Learned estimates of DFT results (not calculations):

NaLi2VSi4O12 in P-1; ML-HSE06 hybrid DFT; estimated E_gap 4.36 eV
Na2TaNbIn2NiO8 in Imm2; ML-HSE06 hybrid DFT; estimated E_gap 1.54 eV
LaCu3Te3 in R-3; ML-HSE06 hybrid DFT; estimated E_gap 1.33 eV
Mn2NiGe2 in Pmc21; ML-HSE06 hybrid DFT; estimated E_gap 0.00 eV
RuRhPt6 in P4/mmm; ML-HSE06 hybrid DFT; estimated E_gap 0.00 eV
CaMnSiS4 in C2/c; ML-HSE06 hybrid DFT; estimated E_gap 3.24 eV
CdGa2Se2Te2 in C2; ML-HSE06+D3; estimated E_gap 1.89 eV
Mg3W2H18 in R-3c; ML-HSE06 hybrid DFT; estimated E_gap 4.97 eV
Ag4Se21S3Br7Cl in P-1; ML-HSE06 hybrid DFT; estimated E_gap 1.85 eV
Na3ZrF7 in Cm; ML-HSE06 hybrid DFT; estimated E_gap 8.50 eV
TlNbO2F2 in Pc; ML-DD-RSH-CAM with spin-orbit coupling; estimated E_gap 5.15 eV
YNiScSe3 in P21/m; ML-HSE06 hybrid DFT; estimated E_gap 0.18 eV
SbClF2 in Ama2; ML-HSEsol; estimated E_gap 5.17 eV
Ca2PtGeTe4 in I-4; ML-DD-r2SCANH with spin-orbit coupling; estimated E_gap 1.21 eV
Zn2HTeBr in C2; ML-HSE06 hybrid DFT; estimated E_gap 3.14 eV
K5SbTe4S3 in C2221; ML-HSE06+D3; estimated E_gap 1.65 eV
Zr2(BO4)(AsO4) in I-4; ML-HSE06 hybrid DFT; estimated E_gap 5.14 eV
NdPu2Mg2Br13O in P-3m1; ML-GW (G₀W₀@r2SCAN) (remark: 4f levels left out); estimated E_gap 2.65 eV
Cu2MgGeO4 in I-42d; ML-HSE06 hybrid DFT; estimated E_gap 1.48 eV
C16H18RuS2 in P-1; ML-HSE06 hybrid DFT; estimated E_gap 3.08 eV
CaCu4S3 in Cmcm; ML-DD-r2SCANH with spin-orbit coupling; estimated E_gap 0.98 eV
CaNbV2O8 in P1; ML-HSE06 hybrid DFT; estimated E_gap 1.66 eV
Ag2PtO3 in Cm; ML-HSE06 hybrid DFT; estimated E_gap 1.75 eV
CsRb2Y3Ti6O18 in P4/mmm; ML-HSE06 hybrid DFT; estimated E_gap 3.54 eV
Ba2Al4ZnP2O14 in P21; ML-GW (G₀W₀@r2SCAN); estimated E_gap 7.52 eV
CsBrF2 in I41/amd; ML-HSE06 hybrid DFT; estimated E_gap 4.60 eV
Ca9Y6Mg5Cu2 in Fm-3m; ML-HSE06 hybrid DFT; estimated E_gap 0.00 eV
Nd8Ni6S15O5 in P1; ML-HSE06 hybrid DFT (remark: 4f levels left out); estimated E_gap 0.76 eV
Ag13Sb5S14 in I4132; ML-HSE06 hybrid DFT; estimated E_gap 1.85 eV
HgTcO3 in R-3c; ML-HSE06 hybrid DFT; estimated E_gap 1.60 eV
CsRb6Mn3AsCl18 in P3; ML-HSE06 hybrid DFT; estimated E_gap 1.68 eV
FrLi3Ca3B21AsF in P4/mmm; ML-HSE06 hybrid DFT; estimated E_gap 0.00 eV